Rough figures, taken from calculations and perturbed at random.

Next is the Al–Ti complex (Al_{Hf}–Ti_{Hf}) in o-hafnium(IV) oxide (#29), where approximate r2SCAN meta-GGA puts the binding energy Eb ((Al_{Hf}-Ti_{Hf})²⁻ formed from Al_{Hf}⁻ + Ti_{Hf}⁻, positive if bound) at 0.08 eV.
Note that the approximate HSE06 hybrid DFT binding energy Eb ((Cd_{Ga}-S_{P})⁰ formed from Cd_{Ga}⁻ + S_{P}⁺, positive if bound) for the Cd–S complex (Cd_{Ga}–S_{P}) in gallium monophosphide is 0.2 eV.
In the case of the Te–Te complex (Te_{Si}–Te_{Si}) in elemental silicon, the binding energy Eb ((Te_{Si}-Te_{Si})²⁺ formed from Te_{Si}⁺ + Te_{Si}⁺, positive if bound) from approximate r2SCAN meta-GGA is 0.55 eV.
Question: For the N–N complex (N_{O}–N_{O}) in rutile germanium(IV) oxide, what is the binding energy Eb ((N_{O}-N_{O})²⁺ formed from N_{O}⁰ + N_{O}²⁺, positive if bound) in approximate r2SCAN meta-GGA? Answer: about 1.8 eV.
In approximate PBE0, the binding energy Eb ((Vac_{O}-Hᵢ)⁻ formed from Vac_{O}⁰ + Hᵢ⁻, positive if bound) associated with the vacancy–H complex (Vac_{O}–Hᵢ) in ordered Hf₀.₅Zr₀.₅O₂ (#7, chemically ordered alloy) is 0.6 eV.
[approximate PBE0] The binding energy Eb ((W_{Hf}-Hᵢ)⁻ formed from W_{Hf}⁰ + Hᵢ⁻, positive if bound) for the W–H complex (W_{Hf}–Hᵢ) in ordered Hf₀.₅Zr₀.₅O₂ (#7, chemically ordered alloy) is about -0.10 eV.
The approximate PBE0 value of the binding energy Eb ((Mg_{Al}-Hᵢ)⁰ formed from Mg_{Al}⁻ + Hᵢ⁺, positive if bound) for the Mg–H complex (Mg_{Al}–Hᵢ) in aluminium nitride is 1.4 eV.
In this work, the binding energy Eb ((Si_{Al}-Oᵢ)³⁻ formed from Si_{Al}⁻ + Oᵢ²⁻, positive if bound) for the Si–O complex (Si_{Al}–Oᵢ) in corundum (aluminum(III) oxide) at the approximate HSE06 hybrid DFT level is about 0.1 eV.
The binding energy Eb ((Be_{Ga}-Ga_{As})⁰ formed from Be_{Ga}⁻ + Ga_{As}⁺, positive if bound) for Be on Ga's site next to Ga on As's site in zinc-blende GaAs (F-43m), according to approximate HSE06 hybrid DFT, is 0.88 eV.
With approximate HSE06 hybrid DFT, the binding energy Eb (p-type limit, EF = Ev, positive if bound) for the Sb–Sn complex (Sb_{Ge}–Sn_{Ge}) in germanium is about 0.00 eV.
Entry for the O–P complex (O_{N}–P_{N}) in gallium mononitride: approximate HSE06 hybrid DFT binding energy Eb (EF = Ev + Eg/2, positive if bound) = about -0.06 eV.
In the case of Na on Cu's site next to Na on Cu's site in Cu2O (Pn-3m), the binding energy Eb (EF = Ev + Eg/2, positive if bound) from approximate HSE06 hybrid DFT is about -0.29 eV.
